Estimates for ideal, clean interfaces

P63/mmc Ru(10-10) on R-3c Ga2O3(01-12) / ML-predicted r2SCAN+rVV10 (remark: this method failed a lab check: work of separation) / work of separation (WoS) 2.06 J m⁻²
PdGa(111) deposited on Nd(0001) / ML-predicted r2SCAN+rVV10 / work of separation (WoS) 2.94 J m⁻²
perovskite CaSnO₃(010) deposited on Pb₂O₃(101̄) / ML-predicted r2SCAN+rVV10 / work of separation (WoS) 1.32 J m⁻²
P4132 Mo3Al2C(110) on Pnma Bi2S3(100) / ML-predicted r2SCAN+rVV10 (remark: this method failed a lab check: work of separation) / work of separation (WoS) 1.74 J m⁻²
Na(110) deposited on Pt(111) / ML-predicted r2SCAN+rVV10 / work of separation (WoS) 2.17 J m⁻²
IrO₂(110) deposited on YGe₃(010) / ML-predicted r2SCAN+rVV10 / work of separation (WoS) 3.79 J m⁻²
interface between La(001) and C(0001) (graphite structure) / ML-predicted r2SCAN+rVV10 (remark: this method failed its lab check) / interfacial cleavage energy 0.88 J m⁻²
Ti₂GaC(0001) deposited on NbAs(001) / ML-predicted r2SCAN+rVV10 / work of separation (WoS) 4.31 J m⁻²
V(100) deposited on Nb₂C(201) / ML-predicted r2SCAN+rVV10 / work of separation (WoS) 5.35 J m⁻²
LiPb(112̄0) deposited on MgAl₂Se₄(0001) / ML-predicted r2SCAN+rVV10 (remark: this method failed a lab check: work of separation) / work of separation (WoS) 0.31 J m⁻²
Pm-3m HoHg(100) on Fm-3m Pt(110) / ML-predicted r2SCAN+rVV10 / work of separation (WoS) 5.45 J m⁻²
Hf₃Si₂(100) deposited on hexagonal MoTe₂(0001) / ML-predicted r2SCAN+rVV10 (remark: this method failed a lab check: work of separation) / work of separation (WoS) 1.13 J m⁻²
Im-3m Nb(100) on I4/mmm Sr2TiO4(001) / ML-predicted r2SCAN+rVV10 (remark: this method failed a lab check: work of separation) / work of separation (WoS) 1.48 J m⁻²
Pd₃S(001) deposited on TaNi₃(010) / ML-predicted r2SCAN+rVV10 / work of separation (WoS) 4.47 J m⁻²
Fm-3m Al(110) on Pmmn Cu3Sn(021) / ML-predicted r2SCAN+rVV10 / work of separation (WoS) 1.98 J m⁻²
LaFeO₃(100) deposited on CaZrO₃(100) / ML-predicted r2SCAN+rVV10 / work of separation (WoS) 2.98 J m⁻²
Fm-3m Au(110) on P3m1 CuScS2(11-20) / ML-predicted r2SCAN+rVV10 (remark: this method failed a lab check: work of separation) / work of separation (WoS) 1.23 J m⁻²
TaC(100) deposited on Zr₅Te₆(112̄0) / ML-predicted r2SCAN+rVV10 / work of separation (WoS) 1.7 J m⁻²
hexagonal Co(101̄1) deposited on PtTe(0001) / ML-predicted r2SCAN+rVV10 / work of separation (WoS) 1.87 J m⁻²
interface between Al(001) and YTaO₄(1̄11) (M′-fergusonite structure) / ML-predicted r2SCAN+rVV10 (remark: this method failed a lab check: a work of adhesion's change between two substrates) / interfacial cleavage energy 0.82 J m⁻²
Ta(111) deposited on AlInP₂(001) [zincblende (100)] / ML-predicted r2SCAN+rVV10 (remark: this method failed a lab check: work of separation) / work of separation (WoS) 3.49 J m⁻²
Sc₅Ge₃(0001) deposited on Rh(110) / ML-predicted r2SCAN+rVV10 / work of separation (WoS) 5.03 J m⁻²
Cs₂SnCl₆(111) deposited on CaCrO₄(100) / ML-predicted r2SCAN+rVV10 / work of separation (WoS) 0.37 J m⁻²
TiAlN₂(001) [rock salt (100)] deposited on OsAs₂(101) / ML-predicted r2SCAN+rVV10 (remark: this method failed a lab check: work of separation) / work of separation (WoS) 2.26 J m⁻²